Compound; Space group; Case; Functional; Remark; Result
monoclinic Ba2Nd3Te6; C2/m; -; ML-r2SCAN meta-GGA; -; ρ(300 K) 55 μΩ cm
orthorhombic Ba2Sr7Ca3; P222; -; ML-r2SCAN meta-GGA; -; predicted E_gap 0.00 eV
orthorhombic BaNi2O3; Cmcm; -; ML-GW (G0W0 from r2SCAN); -; predicted E_gap 2.05 eV
orthorhombic SrNbO3 (103) surface; Imma; -; ML-r2SCAN meta-GGA; -; ΔE_O* (r2SCAN) -2.18 eV
monoclinic Ac2TiBi4I2O10; C2/c; -; ML-r2SCAN meta-GGA; -; static εr 31.2
amorphous As oxynitride with 81% N; -; -; ML-r2SCAN meta-GGA; a learned potential made the glass; static dielectric constant ε0 11.7
cubic KBe4P3; P-43m; -; ML-r2SCAN+D4; -; rigidity modulus 46.6 GPa
GaAs1−xSbx (x = 0.5)/AlxGa1−xAs (x = 0.9375) interface on a (001) In0.1875Ga0.8125P substrate; -; -; ML-HSE06 + spin-orbit coupling; this method failed a lab check; valence band offset (GaAs0.5Sb0.5 relative to Al0.9375Ga0.0625As) 1.27 eV
monoclinic Ti4NbFe (11-2) surface; C2/m; -; ML-RPBE; -; S adsorption energy (RPBE) -3.29 eV
tetragonal MgSnN2 (magnesium tin nitride); I-42d; antimony-on-tin substitution (SbSn); ML-DD-RSH-CAM; further charges may be stable; (0/+1) thermodynamic transition level above the valence band edge 2.52 eV
MgIn2O4; Fd-3m; (100) surface; ML-r2SCAN meta-GGA; -; ionization potential 5.93 eV
monoclinic Cs2ThCl8; C2/m; -; ML-r2SCAN+rVV10; -; effective mass (holes) 5.5 mₑ
monoclinic ZnIn5TiTaC10; Cm; -; ML-r2SCAN meta-GGA; -; E_form 0.03 eV/atom
trigonal Ca(SH)2 (calcium hydrogen sulfide); P-3m1; neutral sulfur vacancy (VS), under sulfur-rich conditions; ML-r2SCAN+rVV10; -; energy of formation 2.30 eV
CdS0.25Se0.4375Te0.3125/HgxCd1−xSe (x = 0.1875) interface on a (001) GaSb substrate; -; -; ML-HSE06 + spin-orbit coupling; this method failed a lab check; conduction band offset (Hg0.1875Cd0.8125Se relative to CdS0.25Se0.4375Te0.3125) -0.37 eV
1L HfS2/Os (0001) interface; -; -; ML-r2SCAN+rVV10; -; work of adhesion W_adh for rigid separation 1.40 J m⁻²
monolayer MoSe2 on Ni(100); -; -; ML-r2SCAN+rVV10 with HSE06 band edges; this method failed a lab check; n-SBH 0.83 eV
triclinic KSO4·H2O; P-1; -; ML-r2SCAN and HSE06; -; static εr 5.12
hexagonal Hf2Co12Si7; P-6; -; ML-r2SCAN meta-GGA; -; ρ(300 K) 101 μΩ cm
C8H8S4; P21/c; -; ML-r2SCAN+rVV10; -; rigidity modulus 6.1 GPa
orthorhombic Gd2HfO5; Cmcm; -; ML-HSE06 hybrid DFT; -; high-frequency dielectric constant 3.48
a-Er0.7Ge0.3O1.65 on 4H-SiC; -; -; ML-r2SCAN with hybrid band edges; "a learned potential made the glass; this method failed a lab check; 4f levels left out"; ΔEc (Er0.7Ge0.3O1.65 relative to 4H-SiC) 0.24 eV
monoclinic Li2Cu2SO6 (110) surface; C2/m; from the bulk band edges; ML-r2SCAN meta-GGA; -; ionization potential 5.68 eV
trigonal MgAl2Te4; P-3m1; pair of Te_Mg and Mg_Te antisite defects, charge: 0; ML-r2SCAN meta-GGA; -; formation energy of a close antisite pair 3.27 eV
hexagonal NaBeSb; P63mc; -; ML-HSE06 hybrid DFT; -; high-frequency dielectric constant 9.1
β-AlIn0.5Ga0.5O3/β-Al1.25In0.25Ga0.5O3 on β-Al1.25Ga0.75O3(001); -; -; an ML model of a dielectric-dependent hybrid + spin-orbit coupling; this method failed a lab check; valence band offset (β-AlIn0.5Ga0.5O3 relative to β-Al1.25In0.25Ga0.5O3) 0.31 eV
monoclinic Na2Zn(CO3)2; C2/m; -; ML-r2SCAN meta-GGA; -; predicted E_gap 4.28 eV
orthorhombic Li4Cu2Si3O9; Pmmn; -; ML-r2SCAN meta-GGA; -; static εr 7.2
amorphous aluminum gallium oxynitride (Ga/(Al+Ga) = 0.41, N/(N+O) = 0.47); -; -; ML-r2SCAN+rVV10; a learned potential made the glass; density ρ 3.99 g/cm³
Ra3Cr2O5Te; P4/mmm; -; ML-HSE06 hybrid DFT; -; predicted E_gap 0.20 eV
orthorhombic Ba3CaSi2; Pmc21; at a temperature of 300 K; ML-r2SCAN meta-GGA; -; monoisotopic lattice thermal conductivity 0.94 W m⁻¹ K⁻¹
W7MoSe16; P-6m2; Cl on Se's site; ML-HSE06 hybrid DFT; further charges may be stable; (0/+1) thermodynamic transition level above the valence band edge 0.97 eV